Learned estimates of DFT results for possibly hypothetical materials

the a-AlNbO$_4$/4H-SiC interface was studied in ML-r2SCAN with hybrid band edges (remark: a learned potential made the glass; this method failed a lab check), where its ΔE$_c$ (AlNbO$_4$ relative to 4H-SiC) equals 0.04 eV.